Machine-learning estimates, not calculations

a Pm3̄n W(100)/Fm3̄m ThN(110) stack was studied in estimated r²SCAN+rVV10, where its work of separation equals 3.52 J/m².
Within estimated r²SCAN+rVV10, P6/mmm YB2(11-20) on Fm-3m SrO(100) (remark: this method failed a lab check: work of separation) is found to have a work of separation of 1.11 J/m².